Crystal	Space group	Case	Theory	Ionization energy [eV]
K3SbSe3S	R3c	(11-20) surface, from the bulk band edges	ML-HSE06	4.5